Values estimated by a neural network (not simulated directly)

a-GeO1.66N0.226
functional: an ML model of a learned potential
ρ: 3.43 g/cm³

double-layer Ga2Sn2O5(OH)4
functional: ML-r2SCAN+rVV10
remark: this method failed a lab check
separation energy per unit area: 0.529 J/m^2

MgRh2O4 (Fd-3m), neutral O vacancy, O-rich
functional: ML-r2SCAN
ΔE_f: 3.55 eV

a-La0.4Si0.35Sr0.14Hf0.11O1.048N0.408
functional: ML-r2SCAN
remark: a learned potential made the glass
zero-frequency dielectric constant: 17.3

KNb2O12Ra3Zr2 (P-4m2, no. 115), (100)-oriented surface
functional: ML-r2SCAN
surface energy σ: 1.14 J/m^2

Hg2NaO4 (P2/c, no. 13), (10-1)-oriented surface
functional: ML-r2SCAN
VBM depth below vacuum: 5.81 eV

BaCaSn (Pnma, no. 62), Sn self-interstitial (Sn_i)
functional: ML-HSE06
remark: further charges may be stable
ε(+1/0) − E_v: 0.36 eV

BaF5Mn (P1, no. 1)
functional: ML-r2SCAN+U
incompressibility: 47.4 GPa

amorphous 52.9In2O3·34.7SnO2·12.4La2O3
functional: ML-r2SCAN+rVV10
remark: a learned potential made the glass
ρ: 6.69 g/cm³

CuZn(110)/rock salt-structured KBr(110) interface
functional: ML-r2SCAN+rVV10 with HSE06 band edges
φ_Bn: 2.64 eV

C3H9ClN4O7 (P-1, no. 2)
functional: ML-HSE06
estimated VBM–CBM gap: 4.84 eV

a-Ge10As46Te15Se29
functional: ML-r2SCAN+D3
remark: a learned potential made the glass
form. energy: 0.03 eV/atom

amorphous Al47Y31Si22 oxide
functional: ML-r2SCAN
remark: a learned potential made the glass
form. energy: -3.31 eV/atom

ErAs in contact with 3C-SiC(110)
functional: ML-r2SCAN
interface energy per unit area: 2.77 J/m^2

In0.625Ga0.375As0.9375P0.0625/GaAs0.6875P0.3125 on GaAs(001)
functional: ML-HSE06 + spin-orbit coupling
remark: this method failed a lab check
conduction band step from the first layer to the second layer: 0.61 eV

film of CdSe(110) [F-43m] on Ba3W2O9(01-12) [R-3c]
functional: ML-r2SCAN+rVV10
remark: this method failed a lab check
work of separation per unit area: 0.49 J/m^2

Ru3GaAs2 (P212121)
functional: ML-r2SCAN+rVV10
E_f: -0.29 eV/atom

Mg3O8Ta2 (Cmce, no. 64), at 300 kelvin
functional: ML-r2SCAN
isotopically pure κ_ph: 8.3 W/(m·K)

HgMg2Sn (Fm-3m, no. 225), neutral Hg-site vacancy (V_Hg), Hg-rich
functional: ML-r2SCAN+rVV10
ΔE_f: 0.14 eV

Ag3Li15O14Os2 (Imm2, no. 44)
functional: ML-r2SCAN
ε_inf: 4.49

C16H7CuN9 (P-1)
functional: ML-r2SCAN+rVV10
estimated VBM–CBM gap: 1.49 eV

double-layer HgBi2Te4
functional: ML-r2SCAN+rVV10
remark: this method failed a lab check
separation energy per unit area: 0.327 J/m^2

La3GaSi (P21/m)
functional: ML-r2SCAN
ω_p: 1.78 eV

As(01-12)–single-layer HfS2 interface
functional: ML-r2SCAN+rVV10
rigid work of separation: 0.34 J/m^2

Sn3Au on amorphous HfSiO4
functional: ML-r2SCAN
remark: a learned potential made the glass; this method failed a lab check
metal gate effective work function: 4.45 eV

C7H9ClN4O4S (P1), (113) surface
functional: ML-r2SCAN+rVV10
VBM depth below vacuum: 6.19 eV

Cl6Cu2Rh (P-1, no. 2)
functional: ML-r2SCAN+rVV10
E_f: -0.77 eV/atom

film of V2AlC(0001) [P63/mmc] on HfO2(001) [P42/nmc]
functional: ML-r2SCAN+rVV10 with HSE06 band edges
remark: this method failed a lab check
φ_Bn: 1.34 eV

junction between GaP and Hg0.0625Mg0.9375S0.5625Se0.4375 grown on In0.375Ga0.625As(001)
functional: ML-HSE06 + spin-orbit coupling
remark: this method failed a lab check
valence band step from the second layer to the first layer: 1.59 eV

Ca2NiPt2Y (Pmc21, no. 26), (111)-oriented surface
functional: ML-r2SCAN
E_vac − E_F: 2.98 eV

BaSc2F8 (C2)
functional: ML-r2SCAN and r2SCAN+rVV10
ε_inf: 2.41

monolayer BiOBr on NbSe2
functional: ML-r2SCAN+rVV10
rigid work of separation: 0.23 J/m^2